Values estimated by a neural network for materials that may not exist (not simulated directly)

Fm-3m Rb2Se(111) on R-3m RbLaO2(0001) / ML-r2SCAN+rVV10 (remark: this method failed a lab check) / work of separation: 0.56 J/m²
Nb(110)/InAs(110) / ML-r2SCAN+rVV10 (remark: this method failed a lab check) / work of separation: 2.46 J/m²
YCuS2(100)/WSe2(0001) / ML-r2SCAN+rVV10 (remark: this method failed a lab check) / work of separation: 0.27 J/m²
Mg2Ge(110)/Hg3S2Cl2(100) / ML-r2SCAN+rVV10 (remark: this method failed a lab check) / work of separation: 1.62 J/m²